README: all listed values are machine-learned estimates of what the stated method would give and should not be cited as calculations or measurements. Some random noise has been added.

System: a complex of one vacancy and four Sn on adjoining lattice sites in Si-I with an extra vanadium atom between lattice sites attached (remark: all defects neutral); functional: ML-HSE; stepwise interstitial binding energy: 1.4 eV.
Note on the W_i–Pd_Ge pair in zinc-blende Si0.5Ge0.5 (F-43m, no. 216, alloy in an ordered configuration): binding energy (positive if they attract) (between neutral defects) with ML-HSE is 2.0 eV.
Note that the ML-HSE binding energy (cost of moving the two defects far apart, all species neutral) for Mo substituting for W immediately neighbouring an adsorbed Sc atom in 1L WS2 is 1.8 eV.
Estimated binding energy of the complex (neutral defects, positive = bound) for F on P's site next to interstitial Cl in zinc-blende InP (F-43m) (ML-HSE): 3.7 eV.
